# Approximate values from a learned model for possibly hypothetical materials (not simulated directly)

When ZrS3 monolayer contacted by Ni(100) is calculated with ML-r2SCAN+rVV10 with HSE06 band edges (remark: this method failed a lab check), the n-type Schottky barrier is 0.21 eV.
When PdS2 monolayer contacted by PtTe is calculated with ML-r2SCAN+rVV10 with HSE06 band edges (remark: this method failed a lab check), the n-type Schottky barrier is 0.83 eV.
We ran ML-r2SCAN+rVV10 with HSE06 band edges on Sb2Te3 monolayer contacted by Re(10-10) (remark: this method failed a lab check) and found that its n-type Schottky barrier is -0.10 eV.
When SnO monolayer contacted by Re(0001) is calculated with ML-r2SCAN+rVV10 with HSE06 band edges (remark: this method failed a lab check), the n-type Schottky barrier is 1.59 eV.
We ran ML-r2SCAN+rVV10 with HSE06 band edges on monolayer GaS on IrTe2 (remark: this method failed a lab check) and found that its n-type Schottky barrier is 1.30 eV.
We ran ML-r2SCAN+rVV10 with HSE06 band edges on HfSe2 monolayer contacted by ZrSiS (remark: this method failed a lab check) and found that its n-type Schottky barrier is 0.28 eV.
We ran ML-r2SCAN+rVV10 with HSE06 band edges on Bi2Se3 monolayer contacted by As(01-12) (remark: this method failed a lab check) and found that its n-type Schottky barrier is -0.67 eV.
When HfSe2 monolayer contacted by TaC(100) is calculated with ML-r2SCAN+rVV10 with HSE06 band edges (remark: this method failed a lab check), the n-type Schottky barrier is 0.19 eV.